Estimates only: a machine-learned model predicted what each named method would give, and no value below is a calculation or measurement. Some random noise has been added.

This section concerns substitutional Ga placed at the TiAl3-on-Ge(001) interface (remark: an idealized interface), whose bulk-to-interface transfer energy (dopant energy at the best interface site minus that in the semiconductor) in ML-estimated r2SCAN is -1.0 eV.
System: substitutional Y on the Si site with one Hf atom in an interstitial position as its nearest neighbour in Si (Fd-3m); functional: ML-estimated HSE06; pairing energy (isolated neutral defects minus neutral pair, positive if bound): 2.3 eV.
What does ML-estimated r2SCAN give for the work of separation (relaxed separated slabs minus the joined interface, per unit area, with the impurity on its preferred side) of the In(101)/VSi-ended A15-type V3Si(001) stack with C at an areal density of 11.9 nm^-2 between the layers (remark: not checked against measurements)? 0.5 J/m².
We report the ML-estimated r2SCAN relaxed interfacial work of separation for Sb(0001) on W2C(111) (ζ-Fe2N structure) with 2.0 atoms of S per square nanometre between them (remark: not checked against measurements) as 0.7 J/m².
With the ML-estimated HSE06 functional, the neutral-pair binding energy for the nearest-neighbour pair of the Cu interstitial and H substituting for S in bulk 2H-WS2 works out to 1.11 eV.
The value we adopt for the ML-estimated r2SCAN work of separation (relaxed separated slabs minus the joined interface, per unit area, with the impurity on its preferred side) of the Rh(001)/IrO2(100) (rutile structure) stack with 13.0 O atoms per square nanometre between the layers (remark: not checked against measurements) is 1.37 J/m².
At the ML-estimated r2SCAN level, the segregation energy (energy change on moving the dopant from inside the semiconductor to its most stable interface site) for an interface between ScSi (CrB type) and Si(111) containing the H interstitial (remark: an idealized interface) is -1.20 eV.
In the ML-estimated HSE06 description of H substituting for Si and In at a site normally held by Ge on neighbouring sites in SiGe, ordered as zinc blende (the real alloy is random) (remark: all defects neutral), the defect-defect binding energy is about 1.4 eV.
System: Co(0001) on zircon-type ScPO4(100) with 6.6 Cl atoms per square nanometre trapped beneath the film (remark: not checked against measurements); functional: ML-estimated r2SCAN; relaxed work of separation (impurity left on the energetically preferred surface): 0.03 J/m2.
In this work, the segregation energy per atom (most stable interface position minus a position inside the semiconductor) for the P-on-Si substitution at the Tl/Si(001) interface (remark: an idealized interface) at the ML-estimated r2SCAN level is about -1.1 eV.
The ML-estimated HSE06 functional places the defect-pair binding energy (all species neutral, positive for attraction) for a defect pair in germanium with one Ba atom in place of a host Ge atom next to an extra vanadium atom between lattice sites at 2.45 eV.
Using ML-estimated HSE06, we find that the incremental interstitial binding energy for an interstitial Zr atom attached to the vacancy-dopant cluster P2V in Si (Fd-3m) (remark: all defects neutral) is 3.0 eV.
What does ML-estimated HSE06 give for the pairing energy (isolated neutral defects minus neutral pair, positive if bound) of an interstitial Mn atom as a nearest neighbour of the Mo-on-B substitution in BN (P63/mmc)? 1.5 eV.
Q: What is the ML-estimated HSE06 attachment energy (one extra neutral interstitial joining a neutral cluster, positive if bound) for the complex formed when a single Cr interstitial joins a monovacancy with one Bi substituted in its first shell in Ge (Fd-3m)? A: 2.6 eV.
For the interfacial dopant segregation energy of TaGe2 (CrSi2 type) on Si(001) with the Fe interstitial at the interface (remark: an idealized interface), ML-estimated r2SCAN yields about -2.02 eV.
Based on ML-estimated r2SCAN, the dopant segregation energy (best interface site relative to the semiconductor interior, negative if the interface is preferred) for an extra Cr atom between lattice sites sitting between the W film and the Ge(001) surface (remark: an idealized interface) is estimated at -2.6 eV.
Applied to an extra Cu atom between lattice sites held at the Se3V cluster in germanium, ML-estimated HSE06 gives the neutral-interstitial binding energy as 2.27 eV.
Property: binding energy; system: a pair of adjacent defects in litharge-type SnO comprising Sc at an interstitial site and one Pt atom in an interstitial position (remark: all defects neutral); ML-estimated HSE06 value: 1.7 eV.
